Estimates, from a fitted model

# ML-estimated bulk modulus [GPa]; ML-estimated Debye θ [kelvins]
CeGeTe₄: 33.6 168
Hf0.9Zr0.1: 106 231
NiV2O4: 176 493
Ta₀.₉₇Ti₀.₀₃N₀.₉₂₇: 329 454
CsCdBSb₂O₈: 87 342
IrSnO₄: 244 463
Y₂Si₄P₆C: 73 451
Ca₂BaSb₂: 30.4 210
V₀.₁Zr₀.₉C₀.₉₄: 222 687
C6Li8O10S2Sr: 37.2 417
SbTa: 138 300
Pna2₁ CuGa₀.₃₄Al₀.₆₆O₂: 108 436
Pb₂P₂Se₅: 36.7 159
Hf₀.₆Ta₀.₄C₀.₉₉: 284 569
Cr₂CO₄: 116 545
BSe₁₄: 14.0 144
B₇Li₂: 125 1075
HfCu₂: 133 283
Sr₃Mg₆Be₂: 31.8 324
Fe₀.₅₄B₀.₄₆PO₄: 62 536
Im3̄m Fe₀.₉₄Ni₀.₀₆: 153 444
C2 LaMgWO₆: 116 394
C2/m KHf2MnF11: 56 300
Y₂SnGe₂: 73 283
TaBr2: 22.2 149
Fd3̄m Tm₂Zr₂O₇: 170 511
Pnma CsSc(TeS₃)₂: 21.0 189
scandium monocarbide: 158 726
CsPd2Br5: 12.7 120
MnSiSe: 49.5 287
NiPt₂: 247 297
Mg₀.₅Mn₀.₅Cr₂O₄: 198 593